Estimated by a model fitted to DFT

## monoclinic zirconium oxide, lutetium-nitrogen pair (Lu$_\text{Zr}$–N$_\text{i}$)
surrogate HSE06 results
remark: shallow levels aren't counted
transition level ε(+1/+2) measured down from the CBM: 3.98 eV

## HfZrO4 (Pc), Y on Hf's site next to Zr on Hf's site, an ordered alloy
ML-HSE06 results
E$_b$ (Fermi energy at mid-gap, positive means attraction): 0.01 eV

## sapphire (aluminium oxide), hafnium-sodium pair (HfAl–NaAl)
estimated HSE06 results
remark: shallow levels aren't counted
transition level ε(0/+1) measured from the VBM: 0.9 eV

## CuAu-I ordered InGaAs2 (P-4m2), Sn on Ga's site next to Ta on In's site, an ordered alloy
surrogate HSE06 results
E$_b$ (Sn$_\text{Ga}^{+1}$ + Ta$_\text{In}^{+2}$ ⇌ (Sn$_\text{Ga}$-Ta$_\text{In}$)$^{+3}$, positive means attraction): -0.51 eV

## h-boron nitride (P6$_3$/mmc), lanthanum-cobalt pair (La$_\text{B}$–Co$_\text{i}$)
estimated HSE06 results
E$_b$ (La$_\text{B}^{0}$ + Co$_\text{i}^{-1}$ ⇌ (La$_\text{B}$-Co$_\text{i}$)$^{-1}$, positive means attraction): 1.96 eV

## bixbyite indium sesquioxide, silicon-nickel pair (Si$_\text{O}$–Ni$_\text{i}$)
ML-HSE06 results
remark: shallow levels aren't counted
transition level ε(0/+1) measured from the VBM: 2.21 eV

## rutile germanium oxide, interstitial palladium diffusion, +2 charge state
estimated HSE06 results
migration barrier: 0.99 eV

## zinc-blende ZnSe, interstitial sulfur diffusion, -2 charge state
surrogate r²SCAN results
migration barrier: 1.14 eV

## 2H-MoS2 (P63/mmc), Si on S's site next to W on Mo's site
ML-estimated HSE06 results
E$_b$ (Si$_\text{S}^{-2}$ + W$_\text{Mo}^{0}$ ⇌ (Si$_\text{S}$-W$_\text{Mo}$)$^{-2}$, positive means attraction): -0.1 eV

## diamond cubic elemental silicon (Fd$\bar{3}$m), carbon-chromium pair (C$_\text{i}$–Cr$_\text{i}$)
estimated HSE06 results
E$_b$ (C$_\text{i}^{0}$ + Cr$_\text{i}^{+1}$ ⇌ (C$_\text{i}$-Cr$_\text{i}$)$^{+1}$, positive means attraction): 1.31 eV

## w-aluminium nitride, germanium-indium pair (GeAl–InAl)
estimated HSE06 results
remark: shallow levels aren't counted
transition level ε(-1/+1) measured from the VBM: 4.68 eV

## beta-gallia, iron-sodium pair (Fe$_\text{i}$–Na$_\text{i}$)
estimated HSE06 results
remark: shallow levels aren't counted
transition level ε(+1/+2) measured from the VBM: 3.33 eV

## orthorhombic yttrium trifluoride, interstitial arsenic diffusion, -1 charge state
surrogate HSE06 results
migration barrier: 0.66 eV

## cubic Sc2O3 (Ia-3), N on O's site next to W on Sc's site
estimated HSE06 results
remark: shallow levels aren't counted
transition level ε(+2/+4) measured from the VBM: 0.79 eV

## monoclinic HfO2 (P21/c), Be on Hf's site next to Se on O's site
ML-HSE06 results
remark: shallow levels aren't counted
transition level ε(-2/0) measured from the VBM: 2.69 eV

## 3C-carborundum (F$\bar{4}$3m), oxygen-antimony pair (OSi–SbSi)
ML-predicted HSE06 results
E$_b$ (O$_\text{Si}^{0}$ + Sb$_\text{Si}^{+1}$ ⇌ (O$_\text{Si}$-Sb$_\text{Si}$)$^{+1}$, positive means attraction): 0.8 eV

## carbon (Fd$\bar{3}$m), aluminum-lithium pair (AlC–LiC)
estimated HSE06 results
E$_b$ (Fermi energy at the valence band edge, positive means attraction): 4.64 eV

## zinc-blende ZnS, interstitial zirconium diffusion, +4 charge state
ML-predicted HSE06 results
migration barrier: 1.87 eV

## zinc-blende cadmium(II) telluride, interstitial palladium diffusion, +1 charge state
estimated r²SCAN results
migration barrier: 0.34 eV

## diamond-cubic germanium, tellurium-oxygen pair (Te$_\text{Ge}$–O$_\text{i}$)
ML-predicted HSE06 results
E$_b$ (Te$_\text{Ge}^{+2}$ + O$_\text{i}^{0}$ ⇌ (Te$_\text{Ge}$-O$_\text{i}$)$^{+2}$, positive means attraction): 0.11 eV

## alpha-quartz silicon dioxide (P3$_2$21), gallium-iodine pair (GaSi–IO)
ML-estimated HSE06 results
E$_b$ (Ga$_\text{Si}^{0}$ + I$_\text{O}^{+2}$ ⇌ (Ga$_\text{Si}$-I$_\text{O}$)$^{+2}$, positive means attraction): 3.04 eV

## wurtzite GaN (P63mc), F on N's site next to interstitial Be
ML-predicted HSE06 results
E$_b$ (Fermi energy at the conduction band edge, positive means attraction): 1.22 eV

## beta-Si3N4 (P63/m), P on Si's site next to Zn on Si's site
ML-estimated HSE06 results
E$_b$ (Fermi energy at the conduction band edge, positive means attraction): -2.04 eV

## tetragonal SrTiO3 (I4/mcm), Ga on Sr's site next to Mg on Ti's site
ML-predicted HSE06 results
remark: shallow levels aren't counted
transition level ε(-1/+1) measured from the VBM: 0.8 eV

## zincite (zinc(II) oxide), lithium-iron pair (Li$_\text{Zn}$–Fe$_\text{i}$)
ML-HSE06 results
remark: shallow levels aren't counted
transition level ε(0/+1) measured from the VBM: 2.03 eV

## hexagonal lanthanum(III) oxide, hafnium-tellurium pair (HfLa–TeO)
ML-estimated HSE06 results
E$_b$ (Hf$_\text{La}^{+1}$ + Te$_\text{O}^{0}$ ⇌ (Hf$_\text{La}$-Te$_\text{O}$)$^{+1}$, positive means attraction): 0.91 eV

## NiSi (Pnma), Mn migration by the vacancy mechanism, orthorhombic, on Si's site, paired with a vacancy of Si
surrogate r²SCAN results
migration barrier: 1.74 eV

## zinc-blende indium(III) phosphide, diffusion of indium-site aluminum via indium vacancies, -3 charge state
ML-estimated HSE06 results
migration barrier: 2.35 eV

## MgO (Fm-3m), interstitial H next to interstitial Li
surrogate HSE06 results
E$_b$ (H$_\text{i}^{+1}$ + Li$_\text{i}^{+1}$ ⇌ (H$_\text{i}$-Li$_\text{i}$)$^{+2}$, positive means attraction): -0.22 eV

## cuprite dicopper oxide, interstitial arsenic diffusion, -1 charge state
ML-estimated r²SCAN results
migration barrier: 0.59 eV

## zinc-blende gallium(III) antimonide, nitrogen-vacancy pair (NSb–VGa)
estimated HSE06 results
remark: shallow levels aren't counted
transition level ε(-3/-2) measured from the VBM: 0.39 eV

## zinc-blende aluminium arsenide, interstitial gallium diffusion, +3 charge state
estimated r²SCAN results
migration barrier: 1.16 eV